## amorphous La80Al9Y6Mo5 oxynitride with 59% N
ML-r2SCAN+rVV10 results
remark: a learned potential made the glass
formation energy relative to the pure elements: -2.29 eV/atom

## amorphous Hf51Ge39In10
ML-r2SCAN+rVV10 results
remark: a learned potential made the glass
formation energy relative to the pure elements: -0.38 eV/atom

## amorphous Na19As46Se35
ML-r2SCAN+rVV10 results
remark: a learned potential made the glass
formation energy relative to the pure elements: -0.21 eV/atom

## amorphous Si0.3B0.7
ML-r²SCAN results
remark: a learned potential made the glass
formation energy relative to the pure elements: 0.18 eV/atom

## amorphous Nb2O5-ZrO2 (molar ratio 81.8:18.2)
ML-r2SCAN+rVV10 results
remark: a learned potential made the glass
formation energy relative to the pure elements: -2.91 eV/atom

## amorphous Si0.81Hf0.19O1.48N0.35
ML-r2SCAN+rVV10 results
remark: a learned potential made the glass
formation energy relative to the pure elements: -2.66 eV/atom

## amorphous Si0.68Ca0.23Ba0.09O1.35N0.22
ML-r2SCAN+rVV10 results
remark: a learned potential made the glass
formation energy relative to the pure elements: -2.83 eV/atom

## amorphous In61Ge27W12 oxide
ML-r2SCAN+rVV10 results
remark: a learned potential made the glass
formation energy relative to the pure elements: -1.85 eV/atom

## amorphous Ta81H19 (ρ = 2.140 g/cm³)
ML-r2SCAN+rVV10 results
remark: a learned potential made the glass
formation energy relative to the pure elements: 0.17 eV/atom

## amorphous SnO2-ZnO-Lu2O3-MgO (molar ratio 52.9:31.7:5.8:9.5)
ML-r2SCAN+rVV10 results
remark: a learned potential made the glass
formation energy relative to the pure elements: -2.02 eV/atom

## amorphous SiO2-MgO-Al2O3 (molar ratio 92.4:6.1:1.5)
ML-r2SCAN+rVV10 results
remark: a learned potential made the glass
formation energy relative to the pure elements: -2.97 eV/atom

## amorphous Ti57Ge24Si19 oxide
ML-r2SCAN+rVV10 results
remark: a learned potential made the glass
formation energy relative to the pure elements: -2.83 eV/atom